Machine-learning estimates, not calculations

{"formula": "hexagonal lanthanum oxide", "sg": "No. 164", "case": "copper-hafnium pair (Cu_{i}–Hf_{La})", "xc": "ML-predicted HSE06", "binding energy (positive if they attract) (Hf_La(-1) + Cu_i(-1) → Hf_La–Cu_i(-2)) [eV]": 0.56}